| formula | symmetry | functional | single-crystal elastic constant C33 [GPa] |
|---|---|---|---|
| La2TiSi | Amm2, No. 38 | ML-r²SCAN | 82 |